A fitted model's guesses for materials that may not exist (not simulated directly)

Within ML-r2SCAN meta-GGA, SrGeTeO6 (P312) (at 300 K) is found to have a monoisotopic lattice thermal conductivity of 10.2 W m-1 K-1.
the (11-20) Pd5Te6 surface (P-31m, No. 162) was studied in ML-r2SCAN meta-GGA, where its work function equals 4.88 eV.
Within ML-r²SCAN+rVV10, Th2MgTe2 (P-3m1, No. 164) is found to have a formation energy of -0.88 eV per atom.
Within ML-r²SCAN with HSE06 band edges, interstitial H in Hg2CdZnS4 (I-42m) (remark: further charges may be stable) is found to have a (+1/0) thermodynamic transition level above the valence band edge of 1.36 eV.
TiSi15C16 (I-43m) was studied in ML-r2SCAN meta-GGA, where its formation energy equals -0.26 eV per atom.
amorphous Hf0.9Ho0.1O1.95 on GaN was studied in ML-r²SCAN with hybrid band edges (remark: a learned potential made the glass; this method failed a lab check; 4f levels left out), where its electron injection barrier equals 1.85 eV.
Ag5SrIn3 (P63/mcm) was studied in ML-r2SCAN meta-GGA, where its plasma frequency equals 4.83 eV.
the (100) YMoC2 surface (Fd-3m, No. 227) was studied in ML-r2SCAN meta-GGA, where its work function equals 3.28 eV.
Within ML-r2SCAN meta-GGA, Hf2CI2 (C2/m) is found to have an estimated band gap Eg of 0.00 eV.
Within ML-r²SCAN+rVV10 with HSE06 band edges, P4/nmm SrHBr(001) on an I4/mcm KInTe2(110) substrate is found to have a valence band offset of SrHBr with respect to KInTe2 of -2.94 eV.
Within ML-r²SCAN+rVV10 with HSE06 band edges, a Cmcm Nb2B3(111)/Cm AlGa3N4(010) [wurtzite (11-20)] Schottky contact (remark: this method failed a lab check) is found to have an electron injection barrier of 1.29 eV.
Hf21Si6B6N22 (P-3m1) was studied in ML-DFT (PBEsol), where its B0 equals 255 GPa.
Within ML-r²SCAN+rVV10, a Va_La⁰ center in Na2Ba2La15 (R-3m, No. 166) (La-rich) is found to have an E_form of 1.07 eV.
Within ML-r2SCAN meta-GGA, the (Hf_Zr + Zr_Hf) defect complex in Hf6Zr3N (P63/mcm, No. 193) (charge: 0) is found to have an energy required to interchange two atoms on nearby lattice sites of 0.25 eV.
Diffusion of interstitial As in Sr3As2 (Cmcm, No. 63) (ion charge: 3, path: the easiest) was studied in ML-HSE06 on a learned potential's paths, where its activation barrier for hopping equals 0.76 eV.
Within ML-HSE06+SOC, InP/AlAs1−xPx (x = 0.375) on InP(110) (remark: this method failed a lab check) is found to have a conduction band offset of AlAs0.625P0.375 with respect to InP of 0.23 eV.
β-Al0.75In0.5Ga0.75O3/β-(AlxIn1−x)2O3 (x = 0.75) on β-Ga2O3(−201) was studied in an ML model of a dielectric-dependent hybrid+SOC (remark: this method failed a lab check), where its valence band offset of β-Al0.75In0.5Ga0.75O3 with respect to β-Al1.5In0.5O3 equals 0.36 eV.
Within ML-HSE06+SOC, InSb/In0.0625Al0.4375Ga0.5As0.25P0.75 on InSb(110) (remark: this method failed a lab check) is found to have a conduction band offset of In0.0625Al0.4375Ga0.5As0.25P0.75 with respect to InSb of -0.62 eV.
Within ML-r²SCAN with HSE06 band edges, a Nb_Zr center in PbZrO3 (Pbam, No. 55) (in the growth that favours it most) (remark: further charges may be stable) is found to have a formation energy with the Fermi level at midgap of 0.32 eV.
amorphous Si63Al25Ga12 oxide was studied in ML-r²SCAN+rVV10 (remark: a learned potential made the glass), where its modulus of elasticity in tension equals 75 GPa.
crystalline Zr3TiC4 on amorphous ZrO2 with 7 O/nm² between them was studied in ML-r2SCAN meta-GGA (remark: a learned potential made the glass; this method failed a lab check), where its EWF equals 3.80 eV.
Within ML-r²SCAN+rVV10 with HSE06 band edges, P6422 TaSi2(10-10) on P63/mmc MoSe2(0001) (remark: this method failed a lab check) is found to have an electron injection barrier of 0.46 eV.
Within ML-r²SCAN+rVV10 with HSE06 band edges, I41/a CaWO4(001) on a Fd-3m Ge(110) substrate is found to have a valence band offset of CaWO4 with respect to Ge of -4.67 eV.
Within ML-HSE06 hybrid DFT, Sc6Os7Al16 (Fm-3m, No. 225) is found to have an estimated band gap Eg of 0.00 eV.
Zn(0001) in contact with HfC(110) was studied in ML-r²SCAN+rVV10 (remark: this method failed a lab check), where its work of separation equals 3.03 J/m².
a-Zr0.56Al0.28La0.16O0.8N0.65 was studied in ML-r²SCAN with HSE06's shift (remark: a learned potential made the glass; this method failed a lab check), where its estimated Tauc bandgap Eg equals 3.33 eV.
a-Si0.7Y0.3O1.26N0.4 was studied in an ML model of a learned potential, where its mass density ρm equals 3.41 g/cm^3.
Within ML-r²SCAN+rVV10, amorphous Ge35Se60Te5 (remark: a learned potential made the glass) is found to have a modulus of elasticity in tension of 17.5 GPa.
Within ML-r2SCAN meta-GGA, NaPoO2Br (P21/m) is found to have an effective mass of electrons of 0.89 mₑ.
Within ML-r²SCAN+rVV10, Sr(111) in contact with Si-terminated RuSi(111) (remark: this method failed a lab check) is found to have a work of separation of 2.23 J/m².
Ba2GeC (Pnma) was studied in ML-r²SCAN+rVV10, where its formation energy equals -0.36 eV per atom.
CdCN3H6Cl3 (C2/c) was studied in ML-r²SCAN+rVV10, where its effective mass of electrons equals 0.59 mₑ.